Compound; Theory; Segregation free energy at grain boundaries (ΔF_seg) [eV]
ruthenium in aluminum at 550 K; ML-DFT (r2SCAN); -0.48
Pt in Au at 600 K; ML-DFT (r2SCAN); -0.06
lanthanum in platinum at 600 K; ML-DFT (r2SCAN); -1.40
In in Cu at 450 K; ML-DFT (r2SCAN); -0.57
antimony in gold at 650 K; ML-DFT (r2SCAN); -0.35
barium in copper at 850 K; ML-DFT (r2SCAN); -2.26
S impurity in HCP Co at T = 600 K; ML-DFT (r2SCAN); -0.95
In in Ru at 650 K; ML-DFT (r2SCAN); -0.73
fluorine in silver at 600 K; ML-DFT (r2SCAN); -0.61
iodine in silver at 600 K; ML-DFT (r2SCAN); -0.63
Li in W at 400 K; ML-DFT (r2SCAN); -0.85
La in Al at 900 K; ML-DFT (r2SCAN); -1.78